Estimates, from a fitted model

Columns: ML-estimated Young modulus [GPa]; ML-estimated bulk modulus K [GPa]
Sn₀.₅Al₀.₅O₂: 297 222
Ge1 Mg1 Nb1: 160 105
Cu2 P7 Si4: 138 100
As1 C1 Na3 O7 Sr1: 66 52
LaTiNbN: 130 115
Co3 O7 Sr2 Y1 (Pmmm): 169 120
Er6Co0.1Mn22.9: 138 91
Ir1 P12: 167 94
Pr₇Ni₆.₈Ge₁.₂In₆ (P6/m): 82 77
Zn₀.₉₈Rh₀.₀₂CoSi: 197 144
Ba4 Ga1 N3: 52 44.8
Zr3V2B3N2: 401 227
LaSm2SbO7: 198 156
molybdenum dinitride (MoN₂): 459 333
Cu1 Ir1 O1 Se1: 85 122
Mg₀.₈₉Al₀.₁₁B₂: 264 142